Neural-network predictions for materials that may not exist

According to ML-r2SCAN+rVV10, a RbLaSe2(0001) (R-3m)/strontium nitride iodide (0001) (R-3m) junction has an interface dipole of -1.12 eV.

According to ML-r2SCAN+rVV10, a SiIn3(110) (Imma)/K2HgO2(001) (I4/mmm) junction has an interface dipole of 2.48 eV.

According to ML-r2SCAN+rVV10, P-3m1 Ge2As2Te5(0001) on Pmc21 AlInN2(100) [wurtzite (11-20)] has an interface dipole of -0.17 eV.

According to ML-r2SCAN+rVV10, a magnesium aluminate (110) (Fd-3m)/calcium sulfide (100) (Fm-3m) junction has an interface dipole of 0.49 eV.

According to ML-r2SCAN+rVV10, a lithium antimonide (110) (Fm-3m)/sodium hydride (100) (Fm-3m) junction has an interface dipole of 1.89 eV.

According to ML-r2SCAN+rVV10, F-43m VFeSb(110) on Pm-3m KMgF3(100) has an interface dipole of 1.11 eV.

At the ML-r2SCAN+rVV10 level, Cmcm ZrTe5(021) on F-43m AlP(110), fit 2 shows an interface dipole of -0.18 eV.

According to ML-r2SCAN+rVV10, R-3m PtCoO2(0001) on R-3c TeO3(11-20) has an interface dipole of -2.83 eV.